Approximate values from a learned model for possibly hypothetical materials (not simulated directly).

Within ML-HSE06+SOC, ZnS0.0625Se0.8125Te0.125/Al0.5Ga0.5As0.8125Sb0.1875 on GaAs(110) (remark: this method failed a lab check) is found to have a valence band offset of ZnS₀.₀₆₂₅Se₀.₈₁₂₅Te₀.₁₂₅ with respect to Al₀.₅Ga₀.₅As₀.₈₁₂₅Sb₀.₁₈₇₅ of -0.9 eV.
the In₀.₂₅Al₀.₇₅P₀.₈₇₅Sb₀.₁₂₅/GaP₁₋ₓSbₓ (x = 0.3125) interface on a (110) GaAs substrate was studied in ML-HSE06+SOC (remark: this method failed a lab check), where its valence band offset of In₀.₂₅Al₀.₇₅P₀.₈₇₅Sb₀.₁₂₅ with respect to GaP₀.₆₈₇₅Sb₀.₃₁₂₅ equals -0.6 eV.
the AlAs₁₋ₓSbₓ (x = 0.8125)/ZnₓMg₁₋ₓS (x = 0.1875) interface on a (110) MgSe substrate was studied in ML-HSE06+SOC (remark: this method failed a lab check), where its valence band offset of AlAs₀.₁₈₇₅Sb₀.₈₁₂₅ with respect to Zn₀.₁₈₇₅Mg₀.₈₁₂₅S equals 2.5 eV.
the GaN/MgₓZn₁₋ₓO (x = 0.125) interface on a (0001) GaN substrate was studied in ML-HSE06+SOC (remark: this method failed a lab check), where its valence band offset of GaN with respect to Mg₀.₁₂₅Zn₀.₈₇₅O equals 0.0 eV.
the In₀.₆₂₅Al₀.₁₂₅Ga₀.₂₅As₀.₁₂₅P₀.₈₇₅/Al₀.₆₂₅Ga₀.₃₇₅As₀.₂₅Sb₀.₇₅ interface on a (001) GaAs substrate was studied in ML-HSE06+SOC (remark: this method failed a lab check), where its valence band offset of In₀.₆₂₅Al₀.₁₂₅Ga₀.₂₅As₀.₁₂₅P₀.₈₇₅ with respect to Al₀.₆₂₅Ga₀.₃₇₅As₀.₂₅Sb₀.₇₅ equals -1.1 eV.
Within ML-HSE06+SOC, the Al₀.₃₇₅Ga₀.₆₂₅P₀.₀₆₂₅Sb₀.₉₃₇₅/InₓAl₁₋ₓAs (x = 0.625) interface on a (001) MgS₀.₃₁₂₅Te₀.₆₈₇₅ substrate (remark: this method failed a lab check) is found to have a valence band offset of Al₀.₃₇₅Ga₀.₆₂₅P₀.₀₆₂₅Sb₀.₉₃₇₅ with respect to In₀.₆₂₅Al₀.₃₇₅As of 0.5 eV.
Hg0.375Cd0.625S0.3125Se0.6875/In0.125Ga0.875Sb on InP(001) was studied in ML-HSE06+SOC (remark: this method failed a lab check), where its valence band offset of Hg₀.₃₇₅Cd₀.₆₂₅S₀.₃₁₂₅Se₀.₆₈₇₅ with respect to In₀.₁₂₅Ga₀.₈₇₅Sb equals -1.4 eV.
Within ML-HSE06+SOC, the InₓAl₁₋ₓAs (x = 0.1875)/GaAs₁₋ₓPₓ (x = 0.6875) interface on a (001) GaAs substrate (remark: this method failed a lab check) is found to have a valence band offset of In₀.₁₈₇₅Al₀.₈₁₂₅As with respect to GaAs₀.₃₁₂₅P₀.₆₈₇₅ of -0.2 eV.
Within ML-HSE06+SOC, the In₀.₃₁₂₅Ga₀.₆₈₇₅As₀.₁₂₅Sb₀.₈₇₅/InₓGa₁₋ₓAs (x = 0.1875) interface on a (001) GaSb substrate (remark: this method failed a lab check) is found to have a valence band offset of In₀.₃₁₂₅Ga₀.₆₈₇₅As₀.₁₂₅Sb₀.₈₇₅ with respect to In₀.₁₈₇₅Ga₀.₈₁₂₅As of 0.3 eV.
Within ML-HSE06+SOC, the InAs₁₋ₓPₓ (x = 0.625)/AlₓGa₁₋ₓSb (x = 0.8125) interface on a (001) InAs substrate (remark: this method failed a lab check) is found to have a valence band offset of InAs₀.₃₇₅P₀.₆₂₅ with respect to Al₀.₈₁₂₅Ga₀.₁₈₇₅Sb of -0.5 eV.
the Cd₀.₈₇₅Mg₀.₁₂₅S₀.₅Se₀.₅/GaAs interface on a (001) InP substrate was studied in ML-HSE06+SOC (remark: this method failed a lab check), where its valence band offset of Cd₀.₈₇₅Mg₀.₁₂₅S₀.₅Se₀.₅ with respect to GaAs equals -1.3 eV.
Within ML-HSE06+SOC, the InₓAl₁₋ₓAs (x = 0.75)/AlₓGa₁₋ₓSb (x = 0.5625) interface on a (001) Al₀.₃₁₂₅Ga₀.₆₈₇₅Sb substrate (remark: this method failed a lab check) is found to have a valence band offset of In₀.₇₅Al₀.₂₅As with respect to Al₀.₅₆₂₅Ga₀.₄₃₇₅Sb of -0.4 eV.
Within ML-HSE06+SOC, the In₀.₃₁₂₅Ga₀.₆₈₇₅As₀.₂₅P₀.₇₅/InₓAl₁₋ₓP (x = 0.5) interface on a (001) In₀.₃₇₅Al₀.₆₂₅As substrate (remark: this method failed a lab check) is found to have a valence band offset of In₀.₃₁₂₅Ga₀.₆₈₇₅As₀.₂₅P₀.₇₅ with respect to In₀.₅Al₀.₅P of 0.5 eV.
Within ML-HSE06+SOC, the In₀.₃₁₂₅Ga₀.₆₈₇₅As₀.₁₈₇₅P₀.₈₁₂₅/ZnSe interface on a (001) GaAs substrate (remark: this method failed a lab check) is found to have a valence band offset of In₀.₃₁₂₅Ga₀.₆₈₇₅As₀.₁₈₇₅P₀.₈₁₂₅ with respect to ZnSe of 0.6 eV.
the GaAs₁₋ₓPₓ (x = 0.4375)/InₓAl₁₋ₓP (x = 0.1875) interface on a (001) In₀.₃₇₅Al₀.₆₂₅As substrate was studied in ML-HSE06+SOC (remark: this method failed a lab check), where its valence band offset of GaAs₀.₅₆₂₅P₀.₄₃₇₅ with respect to In₀.₁₈₇₅Al₀.₈₁₂₅P equals 0.7 eV.
the Al₀.₆₂₅Ga₀.₃₇₅As₀.₆₈₇₅P₀.₃₁₂₅/AlAs interface on a (001) AlAs₀.₃₇₅Sb₀.₆₂₅ substrate was studied in ML-HSE06+SOC (remark: this method failed a lab check), where its valence band offset of Al₀.₆₂₅Ga₀.₃₇₅As₀.₆₈₇₅P₀.₃₁₂₅ with respect to AlAs equals 0.2 eV.